Estimates, from a fitted model

Columns: ML-estimated formation energy [eV/atom]; ML-estimated thermal conductivity [W/(cm K)]
Co0.1Mn0.9O -1.9, 0.046
Ni0.7W0.3C 0.05, 0.19
Sm2Li6P2O11 -3.0, 0.018
CaCeO3 -3.6, 0.045
Li5SbSe5 -1.0, 0.011
CaGe2Ni2 -0.55, 0.26
VSbSe4 (Pna2_1) -0.46, 0.009
Ge8Se9 -0.29, 0.019